Values estimated by a neural network (not simulated directly).

In2BaSe2 [R-3m], selenium-site vacancy
functional: ML-DD-RSH-CAM
remark: further charges may be stable
trap level Et − Ev (0/−): 1.1 eV